4H-SiC covered by amorphous Hf0.9Sm0.1O1.95 | ML-r2SCAN with hybrid band edges (remark: a learned potential made the glass; this method failed a lab check; 4f levels left out) | electron barrier: 0.8 eV
ML MoS2 covered by amorphous B0.9Ta0.1O1.6 | ML-r2SCAN with hybrid band edges (remark: a learned potential made the glass; this method failed a lab check) | electron barrier: 2.6 eV
GaN covered by amorphous InO0.91N0.39 | ML-r2SCAN with hybrid band edges (remark: a learned potential made the glass; this method failed a lab check) | electron barrier: -1.5 eV
amorphous La0.8Er0.2O1.5 on GaN | ML-r2SCAN with hybrid band edges (remark: a learned potential made the glass; this method failed a lab check; 4f levels left out) | electron barrier: 1.6 eV
ML WS2 covered by amorphous La0.9Al0.1O1.5 | ML-r2SCAN with hybrid band edges (remark: a learned potential made the glass; this method failed a lab check) | electron barrier: 3.5 eV
Ge covered by amorphous Ta2Zr2O9 | ML-r2SCAN with hybrid band edges (remark: a learned potential made the glass; this method failed a lab check) | electron barrier: 1.9 eV
Si covered by amorphous Ti0.8Mg0.2O1.54N0.17 | ML-r2SCAN with hybrid band edges (remark: a learned potential made the glass; this method failed a lab check) | electron barrier: 0.1 eV
ML MoS2 covered by amorphous Si0.7Ni0.3O1.03N0.44 | ML-r2SCAN with hybrid band edges (remark: a learned potential made the glass; this method failed a lab check) | electron barrier: 2.2 eV
amorphous P0.5Y0.5O1.29N0.14 on GaN | ML-r2SCAN with hybrid band edges (remark: a learned potential made the glass; this method failed a lab check) | electron barrier: 2.9 eV
amorphous Sn0.6Be0.4O1.37N0.15 on GaN | ML-r2SCAN with hybrid band edges (remark: a learned potential made the glass; this method failed a lab check) | electron barrier: -0.5 eV
SiGe3 covered by amorphous Be0.7Zr0.3O1.3 | ML-r2SCAN with hybrid band edges (remark: a learned potential made the glass; this method failed a lab check) | electron barrier: 2.6 eV
4H-SiC covered by amorphous Al0.5Hf0.5O0.39N0.91 | ML-r2SCAN with hybrid band edges (remark: a learned potential made the glass; this method failed a lab check) | electron barrier: 0.0 eV
amorphous Al0.8Ba0.2O1.4 on GaN | ML-r2SCAN with hybrid band edges (remark: a learned potential made the glass; this method failed a lab check) | electron barrier: 2.4 eV
4H-SiC covered by amorphous Tb2Si2O7 | ML-r2SCAN with hybrid band edges (remark: a learned potential made the glass; this method failed a lab check; 4f levels left out) | electron barrier: 1.6 eV
amorphous AlNdO3 on monolayer MoS2 | ML-r2SCAN with hybrid band edges (remark: a learned potential made the glass; this method failed a lab check; 4f levels left out) | electron barrier: 3.3 eV
amorphous Sc0.7Al0.3O0.91N0.39 on Ge | ML-r2SCAN with hybrid band edges (remark: a learned potential made the glass; this method failed a lab check) | electron barrier: 2.2 eV
amorphous Be0.5Ta0.5O1.5N0.17 on InGaAs2 | ML-r2SCAN with hybrid band edges (remark: a learned potential made the glass; this method failed a lab check) | electron barrier: 2.2 eV
amorphous Si0.5Ti0.5O1.71N0.19 on GaN | ML-r2SCAN with hybrid band edges (remark: a learned potential made the glass; this method failed a lab check) | electron barrier: 1.5 eV
GaN covered by amorphous Sc0.6P0.4O1.9 | ML-r2SCAN with hybrid band edges (remark: a learned potential made the glass; this method failed a lab check) | electron barrier: 3.1 eV
Ge covered by amorphous Ca0.7Sc0.3O1.15 | ML-r2SCAN with hybrid band edges (remark: a learned potential made the glass; this method failed a lab check) | electron barrier: 2.4 eV
Ge covered by amorphous Sn0.8B0.2O1.38N0.35 | ML-r2SCAN with hybrid band edges (remark: a learned potential made the glass; this method failed a lab check) | electron barrier: 0.3 eV
ML MoS2 covered by amorphous Ti0.6Hf0.4O2 | ML-r2SCAN with hybrid band edges (remark: a learned potential made the glass; this method failed a lab check) | electron barrier: 0.9 eV
ML WSe2 covered by amorphous SiO0.44N1.04 | ML-r2SCAN with hybrid band edges (remark: a learned potential made the glass; this method failed a lab check) | electron barrier: 1.6 eV
InAs covered by amorphous Fe0.9Si0.1O1.55 | ML-r2SCAN with hybrid band edges (remark: a learned potential made the glass; this method failed a lab check) | electron barrier: 2.4 eV